Source of all values: a machine-learned model estimating the named method's output, not calculations or measurements. Some random noise has been added.

For S_i-Sn_Zn in cubic zinc telluride, we find the ML-HSE06 E_bind (neutral pair from neutral constituents, energy cost of separating the pair) to be 1.5 eV.
For the Na(110)/N-ended TaN(0001) (tungsten carbide structure) interface after the addition of oxygen at 0.71 monolayer coverage (remark: not checked against measurements), we find the ML-r2SCAN relaxed separation work (lower of the values for leaving the impurity on the film or on the substrate) to be about 0.0 J/m^2.
With ML-HSE06, the binding energy (neutral defects, isolated defects minus complex) for Zr on Ga's site next to interstitial B in β-Ga2O3 (C2/m) is -0.20 eV.
Question: For the Ta(110)-on-GaN(10-10) (wurtzite structure) interface carrying fluorine at 3.0 atoms per nm² (remark: this method failed its lab check), what is the work of adhesion (energy per area to part the interface into relaxed surfaces, leaving the impurity where the energy is lower) in ML-r²SCAN+rVV10? Answer: about 2.4 J/m^2.
With the ML-r2SCAN functional, the segregation energy (minimum dopant energy over interface sites minus its energy within the semiconductor) for the RhGa (relaxed from COD 1540930)/Si(100) heterointerface hosting indium at a site normally held by Si (remark: an idealized interface) works out to -1.44 eV.
According to ML-r2SCAN, the bulk-to-interface transfer energy (dopant energy at the best interface site minus that in the semiconductor) for an interstitial scandium atom sitting between the Pd2Ga (relaxed from COD 8102983) film and the Si(110) surface (remark: an idealized interface) equals about -2.3 eV.
Within ML-HSE06, the sequential binding energy (energy with which the preformed neutral cluster holds one further neutral interstitial) for manganese at an interstitial site attached to the dopant-decorated vacancy CV in diamond cubic Si (Fd-3m) comes to 4.0 eV.
What does ML-HSE06 give for the incremental interstitial binding energy of one zirconium atom in an interstitial position added to the dopant-decorated vacancy BiV in diamond cubic Si (No. 227) (remark: all defects neutral)? about 2.5 eV.
The value we adopt for the ML-r2SCAN relaxed film-substrate work of separation of the Sb(0001)/Ta2C(01-11) (anti-CdI2 structure) boundary decorated with nitrogen at an areal density of 4.1 nm^-2 (remark: not checked against measurements) is 0.2 J/m^2.
Evaluating the energy of segregation (dopant at the optimal interface site minus dopant in the semiconductor) for the Ni3Si/Ge(111) heterointerface hosting the Ru_i defect (remark: an idealized interface) with ML-r2SCAN gives -2.6 eV.
Property: binding energy (neutral pair relative to its separate neutral parts, positive if bound); system: carbon occupying one Mo site and an adsorbed nitrogen atom side by side in ML MoS2; ML-HSE06 value: about 2.2 eV.
Result for one boron atom in place of a host Si atom at the buried interface of ScRh3-covered Si(110) (remark: an idealized interface), ML-r2SCAN level, dopant segregation energy (best interface site relative to the semiconductor interior, negative if the interface is preferred): about -0.2 eV.
The ML-HSE06 binding energy (energy cost of separating the pair) for neutral defects for a Mo interstitial defect paired with a Mo interstitial defect in o-HfO2 (Pca2_1, #29) is about 1.8 eV.
In the case of the vacancy–Au complex (V_Hf–Auᵢ) in ordered Hf₀.₅Zr₀.₅O₂ (Pc, chemically ordered alloy), the pairing energy (energy cost of separating the pair) for neutral defects from ML-HSE06 is about 7.4 eV.
